cubic neodymium(III) oxide, vacant O site; ML-HSE06 (remark: further charges may be stable; 4f levels left out); transition level ε(1+/0) measured from the VBM 4.10 eV